Surrogate-model predictions

## cubic ScB12(110)/cubic RuAl(110)
ML-predicted r2SCAN+rVV10 results
work per unit area to separate the interface into two free surfaces: 4.76 J m⁻²

## tetragonal HfSiS(001)/hexagonal Ti3Se4(11-20)
ML-predicted r2SCAN+rVV10 results
work per unit area to separate the interface into two free surfaces: 0.44 J m⁻²

## tetragonal CrO2(100)/cubic ZrIr3(100)
ML-predicted r2SCAN+rVV10 results
work per unit area to separate the interface into two free surfaces: 2.86 J m⁻²

## C15 MgCu2(111)/scheelite-type CaZnF4(101)
ML-predicted r2SCAN+rVV10 results
remark: this method failed a lab check: work of separation
work per unit area to separate the interface into two free surfaces: 1.91 J m⁻²

## Pm-3m PrCd(110) on Ia-3 Ho2O3(110)
ML-predicted r2SCAN+rVV10 results
remark: this method failed a lab check: work of separation
work per unit area to separate the interface into two free surfaces: 1.97 J m⁻²

## trigonal CdAs2O6(10-10)/cubic InSb(110)
ML-predicted r2SCAN+rVV10 results
work per unit area to separate the interface into two free surfaces: 0.85 J m⁻²

## B2 TiRe(110)/α-W(111)
ML-predicted r2SCAN+rVV10 results
work per unit area to separate the interface into two free surfaces: 5.11 J m⁻²

## cubic TmAu(100)/cubic TaN(100)
ML-predicted r2SCAN+rVV10 results
work per unit area to separate the interface into two free surfaces: 2.56 J m⁻²

## monoclinic BiO2(111)/rhombohedral MgAl2Se4(0001)
ML-predicted r2SCAN+rVV10 results
work per unit area to separate the interface into two free surfaces: 0.59 J m⁻²

## B2 TbMg(100)/monoclinic LaTaO4(001)
ML-predicted r2SCAN+rVV10 results
remark: this method failed a lab check: work of separation
work per unit area to separate the interface into two free surfaces: 1.89 J m⁻²

## hexagonal Zn(0001)/rhombohedral Ba2PCl(10-14)
ML-predicted r2SCAN+rVV10 results
remark: this method failed a lab check: work of separation
work per unit area to separate the interface into two free surfaces: 0.94 J m⁻²

## α-Cr2O3(01-12)/tetragonal PtS(112)
ML-predicted r2SCAN+rVV10 results
work per unit area to separate the interface into two free surfaces: 1.11 J m⁻²

## P21/m TaSe3(10-2) on P4/mmm FePd(101)
ML-predicted r2SCAN+rVV10 results
work per unit area to separate the interface into two free surfaces: 1.45 J m⁻²

## rhombohedral Zr3O(11-23)/tetragonal InGaAs2(100) [zincblende (110)]
ML-predicted r2SCAN+rVV10 results
remark: this method failed a lab check: work of separation
work per unit area to separate the interface into two free surfaces: 2.42 J m⁻²

## orthorhombic YGe(001)/orthorhombic ZrSi(010)
ML-predicted r2SCAN+rVV10 results
work per unit area to separate the interface into two free surfaces: 1.91 J m⁻²

## R-3m Al4C3(0001) on P-3c1 Mg4Ta2O9(0001)
ML-predicted r2SCAN+rVV10 results
work per unit area to separate the interface into two free surfaces: 0.84 J m⁻²